Surrogate-model predictions for materials that may not exist:

| Formula | Space group | Case | Theory | Remark | Result |
|---|---|---|---|---|---|
| TaNbBaOx glass (Ta:Nb:Ba = 86:9:5) | - | - | ML-r²SCAN+rVV10 | a learned potential made the glass | Young's modulus 86 GPa |
| TbY4Sb3Te12 | P1 | (010) surface | ML-r2SCAN | - | surface energy 0.32 J/m2 |